Neural-network predictions for real and hypothetical materials (not simulated directly)

ML-r2SCAN run on intermetallic Ga₁₃Fe₃Pd₆Au₅ (P4/mmm, tetragonal), (101)-oriented surface finished: surface energy = 0.94 J m-2